{"formula": "Te(10-10)/Ga2AsP(001) [zincblende (100)] stack", "xc": "ML-r2SCAN+rVV10", "remark": "this method failed a lab check", "work of interfacial separation [J m⁻²]": 0.72}
{"formula": "Fm-3m TaN(100) on F-43m InP(110)", "xc": "ML-r2SCAN+rVV10", "remark": "this method failed a lab check", "work of interfacial separation [J m⁻²]": 1.35}
{"formula": "RbLaS2(10-14)/NiS(11-20) stack", "xc": "ML-r2SCAN+rVV10", "remark": "this method failed a lab check", "work of interfacial separation [J m⁻²]": 0.68}
{"formula": "ZnSe(100)/ZnTe(110) stack", "xc": "ML-r2SCAN+rVV10", "remark": "this method failed a lab check", "work of interfacial separation [J m⁻²]": 0.51}
{"formula": "Si(100)/As2Se3(010) stack", "xc": "ML-r2SCAN+rVV10", "remark": "this method failed a lab check", "work of interfacial separation [J m⁻²]": 1.15}
{"formula": "I4/mcm V5Si3(110) on Pmmn Ag3Sn(100)", "xc": "ML-r2SCAN+rVV10", "remark": "this method failed a lab check", "work of interfacial separation [J m⁻²]": 2.74}
{"formula": "Li3As(0001)/GaP(110) stack", "xc": "ML-r2SCAN+rVV10", "remark": "this method failed a lab check", "work of interfacial separation [J m⁻²]": 0.67}
{"formula": "TlInSe2(211)/ZnGa2O4(100) stack", "xc": "ML-r2SCAN+rVV10", "remark": "this method failed a lab check", "work of interfacial separation [J m⁻²]": 1.09}
{"formula": "MgO(100)/CuAl2(211) stack, lattice match 3", "xc": "ML-r2SCAN+rVV10", "remark": "this method failed a lab check", "work of interfacial separation [J m⁻²]": 0.89}
{"formula": "P-4m2 InGaP2(001) [zincblende (100)] on Pm-3m CsHgF3(100)", "xc": "ML-r2SCAN+rVV10", "remark": "this method failed a lab check", "work of interfacial separation [J m⁻²]": 1.97}
{"formula": "Pna21 MgSiN2(010) on P63/mmc Co(10-10)", "xc": "ML-r2SCAN+rVV10", "remark": "this method failed a lab check", "work of interfacial separation [J m⁻²]": 2.53}
{"formula": "Ti5Al2C3(0001)/ε-GaSe(0001) stack", "xc": "ML-r2SCAN+rVV10", "remark": "this method failed a lab check", "work of interfacial separation [J m⁻²]": 1.97}
{"formula": "ZnGeN2(010)/triclinic HfZrO4(110) [baddeleyite (110)] stack, lattice match 4", "xc": "ML-r2SCAN+rVV10", "remark": "this method failed a lab check", "work of interfacial separation [J m⁻²]": 1.74}
{"formula": "ZnF2(100)/CuGaSe2(110) stack", "xc": "ML-r2SCAN+rVV10", "remark": "this method failed a lab check", "work of interfacial separation [J m⁻²]": 0.59}
{"formula": "Pm(0001)/Ni3Si(111) stack", "xc": "ML-r2SCAN+rVV10", "remark": "this method failed a lab check", "work of interfacial separation [J m⁻²]": 3.38}
{"formula": "MgO2H2(0001)/LaBO3(101) stack", "xc": "ML-r2SCAN+rVV10", "remark": "this method failed a lab check", "work of interfacial separation [J m⁻²]": 0.81}
{"formula": "BeTe(110)/AlInN2(010) [wurtzite (10-10)] stack", "xc": "ML-r2SCAN+rVV10", "remark": "this method failed a lab check", "work of interfacial separation [J m⁻²]": 1.40}
{"formula": "VB(001)/MoSi2(001) stack", "xc": "ML-r2SCAN+rVV10", "remark": "this method failed a lab check", "work of interfacial separation [J m⁻²]": 4.35}
{"formula": "P-3m1 SiTe2(0001) on Fm-3m BaF2(111), fit 2", "xc": "ML-r2SCAN+rVV10", "remark": "this method failed a lab check", "work of interfacial separation [J m⁻²]": 0.23}
{"formula": "YGa2(11-20)/SrMg2N2(0001) stack", "xc": "ML-r2SCAN+rVV10", "remark": "this method failed a lab check", "work of interfacial separation [J m⁻²]": 1.20}
{"formula": "P-3m1 Ag2F(10-10) on I-42m Cu2CdSiTe4(001)", "xc": "ML-r2SCAN+rVV10", "remark": "this method failed a lab check", "work of interfacial separation [J m⁻²]": 0.94}
{"formula": "HoMg(100)/AlB2(10-12) stack", "xc": "ML-r2SCAN+rVV10", "remark": "this method failed a lab check", "work of interfacial separation [J m⁻²]": 3.63}
{"formula": "Pt(110)/YCuS2(100) stack", "xc": "ML-r2SCAN+rVV10", "remark": "this method failed a lab check", "work of interfacial separation [J m⁻²]": 2.04}
{"formula": "P6/mmm YGa2(10-11) on P6/mmm NbAu2(10-10)", "xc": "ML-r2SCAN+rVV10", "remark": "this method failed a lab check", "work of interfacial separation [J m⁻²]": 3.31}